- ZrSi2/AlN(000-1): ML-DFT-r2SCAN specific interfacial energy 1.74 J/m2
- NbB2/ZnSe(001): ML-DFT-r2SCAN specific interfacial energy 1.03 J/m2
- Sc3CoC4/BAs(001): ML-DFT-r2SCAN specific interfacial energy 0.17 J/m2
- Gd3Si5/GaN(000-1): ML-DFT-r2SCAN specific interfacial energy 0.36 J/m2
- Mo/BeTe(001): ML-DFT-r2SCAN specific interfacial energy 1.76 J/m2
- Fe3N on Si(001): ML-DFT-r2SCAN specific interfacial energy 2.21 J/m2
- RhTe/AlSb(110): ML-DFT-r2SCAN specific interfacial energy -0.11 J/m2
- YGa on GaAs(001): ML-DFT-r2SCAN specific interfacial energy -0.67 J/m2
- TaPd2/GaN(000-1): ML-DFT-r2SCAN specific interfacial energy 1.56 J/m2
- Pt3Sn on GaAs(110): ML-DFT-r2SCAN specific interfacial energy 0.29 J/m2
- Ga/ZnO(000-1): ML-DFT-r2SCAN specific interfacial energy 0.23 J/m2
- HfGe2/α-Ga2O3(0001): ML-DFT-r2SCAN specific interfacial energy -2.82 J/m2
- Hf2Ni/AlSb(110): ML-DFT-r2SCAN specific interfacial energy 0.39 J/m2
- TiN/4H-SiC(000-1): ML-DFT-r2SCAN specific interfacial energy 1.19 J/m2
- ScNiGa2/AlGaN2(10-10): ML-DFT-r2SCAN specific interfacial energy 0.63 J/m2
- Mo2S3/GaN(000-1): ML-DFT-r2SCAN specific interfacial energy 1.58 J/m2